Machine-learning estimates, not calculations

[ML-estimated HSE06] β-Ga2O3, complex of Li substituting for Ga and Lu on the Ga site (remark: shallow levels aren't counted): transition level above valence band (+1/0) = 0.98 eV
[surrogate HSE06] wurtzite GaN [P63mc], interstitial Cr paired with the Cr interstitial at nearest-neighbour distance: binding energy (positive if they attract) (Cr_i(+1) + Cr_i(+1) → Cr_i–Cr_i(+2)) = 0.64 eV
[surrogate HSE06] rutile GeO2, Ga on Ge's site next to Mn on Ge's site: complex binding energy for total charge -2 = -0.38 eV
[ML-HSE06] silicon, Pd on Si's site next to Te on Si's site (remark: shallow levels aren't counted): energy of the +1/0 transition above the valence band top = 0.69 eV